| Formula | Symmetry | Method | Reflectance (633 nm) [%] |
|---|---|---|---|
| Mo25Re3 | Amm2 | ML-r²SCAN | 61 |
| titanium zinc cobalt germanide (TiZnCoGe) | P1 | ML-r²SCAN | 52 |
| AsSc$_6$Se$_5$ | P6/mmm | ML-r²SCAN+rVV10 | 39 |
| intermetallic Cu$_6$AuAl$_2$ | C2/m | ML-r²SCAN | 77 |
| barium silver yttrium oxide (Ba$_4$AgYO) | Cmcm | ML-r²SCAN | 51 |
| intermetallic LuOs | Pm$\bar{3}$m | ML-r²SCAN | 58 |
| intermetallic La$_6$Zn$_{13}$Cu$_7$Ir$_2$ | I4/mmm | ML-r²SCAN | 63 |
| MgPd3O | Cm | ML-r²SCAN | 52 |
| Al$_7$Co$_3$FeGa$_4$Mg$_2$ | Pm | ML-r²SCAN | 54 |
| manganese aluminum carbide (Mn$_3$AlC) | Pm$\bar{3}$m | ML-r²SCAN | 49 |
| intermetallic YPtRhAl$_2$ | I4mm | ML-r²SCAN | 61 |
| Al$_7$Ca$_7$HfIn$_7$Nb$_7$Ta$_2$ | Cm | ML-r²SCAN | 53 |
| calcium cerium indium nitride (CaCe$_2$InN) | P4/mmm | ML-r²SCAN+rVV10 | 49 |
| intermetallic LaIr$_6$Al$_5$ | Immm | ML-r²SCAN | 53 |
| L21 GeMnRu$_2$ | - | ML-r²SCAN | 52 |
| intermetallic NbNiAuZn | P4mm | ML-r²SCAN | 58 |
| intermetallic LiLaSn | P$\bar{6}$m2 | ML-r²SCAN | 47 |
| intermetallic La$_2$NiCu$_3$Al$_4$ | P$\bar{4}$m2 | ML-r²SCAN | 56 |
| Ca7Pt2Zn2 | Imm2 | ML-r²SCAN | 68 |
| calcium gold zinc silicide (Ca$_2$AuZn$_4$Si$_3$) | P$\bar{4}$m2 | ML-r²SCAN | 43 |
| intermetallic Au$_6$AgAl | P4/mmm | ML-r²SCAN | 80 |
| intermetallic ZrGd$_4$Rh | F$\bar{4}$3m | ML-r²SCAN | 54 |
| YZr2Si2 | I4/mmm | ML-r²SCAN | 48 |
| intermetallic Sc$_2$ZnBi$_4$ | P$\bar{4}$m2 | ML-r²SCAN+rVV10 | 56 |